A fitted model's guesses for known or invented materials (not simulated directly).

Within ML-r2SCAN, Mn5Ge (manganese germanide) (#65) is found to have a predicted bandgap energy of 0.00 eV.
Within ML-r2SCAN+rVV10, Zr3RuPbCl14 (zirconium ruthenium lead chloride) (#166) is found to have an effective mass of holes of 12.6 m₀.
Within ML-r2SCAN, Al2AmY2Se6S (#190) is found to have an α_V/3 at 300 K of 10.6 ×10⁻⁶ K⁻¹.
Within ML-r2SCAN+rVV10 with HSE06 band edges, a ThSe (100) contact on KBiS2 (10-14) (remark: this method failed a lab check) is found to have a Schottky barrier height for electrons of -0.49 eV.
Within ML-r2SCAN+rVV10, Fd-3m LuRh2(100) on R-3c LaAlO3(10-14), fit 2 (remark: this method failed a lab check) is found to have a work of separation of 2.16 J m-2.
Within ML-r2SCAN+U, BeNi2F6 (beryllium nickel fluoride) (#162) (evaluated at temperature T = 300 K) is found to have a monoisotopic lattice thermal conductivity of 11.0 W/m-K.
Within ML-r2SCAN, the (11-20) facet of Ag6SeF12 (#148) is found to have a vacuum work function of 6.19 eV.
Within ML-r2SCAN+rVV10 with HSE06 band edges, a PdGa (110) contact on CaF2 (110) (remark: this method failed a lab check) is found to have a Schottky barrier height for electrons of 3.72 eV.